Properties predicted by machine learning for materials that may not exist (not first-principles results)

The (310) surface plane of Mn4NbRu5 [I4/m] was studied in ML-r2SCAN, where its work function equals 4.34 eV. Within ML-r2SCAN, Rh2Al5 [P63/mmc] is found to have a resistivity at 300 K of 22.7 μΩ cm.